Estimated by a model fitted to DFT

ML-HSE06 hybrid DFT gives interstitial Cu next to interstitial Cu in alpha-quartz SiO2 in P3221 a pair binding energy (Cu_i^{1-} + Cu_i^{1-} -> (Cu_i–Cu_i)^{2-}, energy released on pairing) of 0.05 eV.
ML-HSE06 hybrid DFT predicts that a complex of an O interstitial defect and a Mn interstitial defect in diamond-cubic germanium in Fd-3m, #227 has a pair binding energy (Mn_i^{1+} + O_i^{0} -> (Mn_i–O_i)^{1+}, energy released on pairing) of 0.68 eV.
estimated HSE06 hybrid DFT predicts that a complex of a K interstitial defect and Ba substituting for Hf in m-hafnia has a pair binding energy (Ba_Hf^{2-} + K_i^{1+} -> (Ba_Hf–K_i)^{1-}, energy released on pairing) of 0.78 eV.
estimated HSE06 hybrid DFT predicts that a complex of Sc substituting for Ge and C substituting for O in argutite (germania) has a pair binding energy (C_O^{1-} + Sc_Ge^{1-} -> (C_O–Sc_Ge)^{2-}, energy released on pairing) of -0.96 eV.
estimated HSE06 hybrid DFT predicts that a complex of a Ga vacancy and Li substituting for Ga in monoclinic gallium(III) oxide has a pair binding energy (Li_Ga^{1-} + V_Ga^{1+} -> (Li_Ga–V_Ga)^{0}, energy released on pairing) of 1.21 eV.
surrogate HSE06 hybrid DFT predicts that Cl on As's site next to interstitial H in zinc-blende AlAs in F-43m has a pair binding energy (neutral defects, energy released on pairing) of 2.1 eV.
ML-estimated HSE06 hybrid DFT predicts that a complex of Te substituting for S and In substituting for Mo in 2H-molybdenum disulphide has a pair binding energy (neutral defects, energy released on pairing) of 0.28 eV.
ML-HSE06 hybrid DFT predicts that S on O's site next to interstitial H in MgO in Fm-3m has a pair binding energy (EF at the CBM, energy released on pairing) of 0.26 eV.